Task: estimate the ML-r²SCAN+rVV10 result for Sb40N5H55 glass (at.%, density 1.951 g/cm³) (remark: a learned potential made the glass).
Answer: tensile modulus 39.4 GPa

Q: What does ML-r²SCAN give for NiRhIr6 [P4/mmm]?
A: The bulk modulus K is 342 GPa.

Q: What does ML-r²SCAN with HSE06's shift give for (SiO2)0.99(Al2O3)0.01 glass (remark: a learned potential made the glass; this method failed a lab check)?
A: The predicted Tauc optical gap is 7.96 eV.

Q: What does an ML model of a dielectric-dependent hybrid+SOC give for β-Al0.5In0.25Ga1.25O3/β-Al1.25Ga0.75O3 on β-Ga2O3(001) (remark: this method failed a lab check)?
A: The E_c(second layer) - E_c(first layer) is 0.90 eV.

Q: What does ML-r²SCAN give for a (001)-oriented surface of TaO(PO4) [P212121, No. 19]?
A: The ionization potential (IP) is 8.85 eV.

Q: What does ML-r²SCAN give for Pt7Zr8WO32 [I-42m]?
A: The shear modulus is 84 GPa.

Task: estimate the ML-r²SCAN result for NaCaAg4 [P6/mmm].
Answer: formation energy -0.14 eV/atom

Q: What does ML-r²SCAN+rVV10 with HSE06 band edges give for the SrMoO4(001)/AgMg(110) interface?
A: The n-SBH is 0.57 eV.

Q: What does ML-r²SCAN+D3 give for As14Sb9S77 glass (at.%) (remark: a learned potential made the glass)?
A: The energy of formation is -0.01 eV/atom.

Q: What does ML-r²SCANh give for Na2Pa2Ta2O11 [C2/c, No. 15]?
A: The formation energy is -3.32 eV/atom.

Task: estimate the ML-r²SCAN+rVV10 result for ML HfSe2/Os(0001).
Answer: unrelaxed work of separation W_sep 1.22 J m⁻²

Task: estimate the ML model of the study of adsorption in HSE06+D4 (starting from r²SCAN's structures) result for a (111)-oriented surface of NbRhSb [F-43m, No. 216].
Answer: E_ads(H) from HSE06+D4 -0.82 eV